Machine-learning estimates for known or invented materials (not calculations):

[ML-r2SCAN with HSE06 band edges] ScRh deposited on c-BN(110) (remark: this method failed a lab check): Schottky barrier to the conduction band = 2.90 eV
[ML-r2SCAN with HSE06 band edges] YGe deposited on ZnTe(110) (remark: this method failed a lab check): Schottky barrier to the conduction band = 0.79 eV
[ML-r2SCAN with HSE06 band edges] TaB on Si(001), with segregated As (remark: this method failed a lab check): Schottky barrier to the conduction band = 0.39 eV
[ML-r2SCAN with HSE06 band edges] MoNi3 deposited on InP(001) (remark: this method failed a lab check): Schottky barrier to the conduction band = 0.39 eV
[ML-r2SCAN with HSE06 band edges] ZrGa2 deposited on N-terminated diamond(110) (remark: this method failed a lab check): Schottky barrier to the conduction band = 2.70 eV
[ML-r2SCAN with HSE06 band edges] PtZn on GaAs(110) (remark: this method failed a lab check): Schottky barrier to the conduction band = 0.64 eV
[ML-r2SCAN with HSE06 band edges] TiNi deposited on ZnS(001) (remark: this method failed a lab check): Schottky barrier to the conduction band = 1.03 eV
[ML-r2SCAN with HSE06 band edges] Ta3B4 deposited on GaN(0001) (remark: this method failed a lab check): Schottky barrier to the conduction band = 1.34 eV
[ML-r2SCAN with HSE06 band edges] Y5Si3 deposited on AlGaN2(10-10) (remark: this method failed a lab check): Schottky barrier to the conduction band = 1.68 eV
[ML-r2SCAN with HSE06 band edges] LaH2 deposited on Ge(110) (remark: this method failed a lab check): Schottky barrier to the conduction band = 0.53 eV
[ML-r2SCAN with HSE06 band edges] Mg5Ga2 on BAs(001) (remark: this method failed a lab check): Schottky barrier to the conduction band = 1.20 eV
[ML-r2SCAN with HSE06 band edges] Lu5Si3 deposited on InAlP2(001) (remark: this method failed a lab check): Schottky barrier to the conduction band = 0.82 eV
[ML-r2SCAN with HSE06 band edges] Mg2Y deposited on β-Ga2O3(100) (remark: this method failed a lab check): Schottky barrier to the conduction band = 0.02 eV
[ML-r2SCAN with HSE06 band edges] TiIr deposited on ZnS(001) (remark: this method failed a lab check): Schottky barrier to the conduction band = 1.03 eV
[ML-r2SCAN with HSE06 band edges] La4Rh3 deposited on SiGe(110) (remark: this method failed a lab check): Schottky barrier to the conduction band = 0.64 eV
[ML-r2SCAN with HSE06 band edges] LaNi3 deposited on GaSb(110) (remark: this method failed a lab check): Schottky barrier to the conduction band = 0.23 eV